Estimates, from a fitted model

Columns: ML-estimated melting point T_m [kelvins]; ML-estimated thermal conductivity λ [W/(cm K)]; ML-estimated atomic volume [Å³]
Sr₃Er₂(PS₄)₄: 1223, 0.0101, 23.4
Ta₂IrSb: 2110, 0.097, 18.38
Sm0.9Zr0.1O2: 2296, 0.0225, 14.19
Sb₂S: 832, 0.0140, 26.7
Mn₂ZnSe₃: 1523, 0.0281, 23.9
Rb₃EuCl₆: 979, 0.0108, 34.9
GdIn₂: 1497, 0.129, 25.7
K5Sb3: 940, 0.0087, 39.7
Ir₀.₄₅Re₀.₅₅: 2929, 0.63, 14.28
KBa₂Be₂F₉: 1024, 0.0160, 14.41
CsPd₂: 1148, 0.117, 23.7
Gd₃Si₅: 1747, 0.110, 19.55
La₄Fe₃: 929, 0.0111, 25.9
Pb2AuCl7: 577, 0.0053, 27.0
IrF₅: 401, 0.0206, 14.12
SrFe₅: 1410, 0.133, 15.79
Sc₅Mn₂B₆: 2011, 0.094, 12.10
AlRh₂: 1880, 0.217, 13.65
La2Pd: 1081, 0.0369, 29.2
PtAu₂: 1518, 1.86, 16.20
InPt: 1519, 0.436, 19.33
ClF₅: 163, 0.0109, 14.99
TbHS₂: 1168, 0.0218, 19.06
GaSi: 711, 0.101, 19.12
BaScBO4: 1838, 0.0322, 13.07
CoC (#62): 1569, 0.141, 8.23
PdBr₄: 423, 0.0169, 28.5
EuCdGeO4: 1555, 0.0307, 14.74
Pm-3m InCo: 1333, 0.310, 15.15
Sr₂Rh₃S₂: 1587, 0.120, 20.0
Sr3As14: 927, 0.0122, 25.7
Ho₂₆Hf₈In₉: 1533, 0.0271, 27.4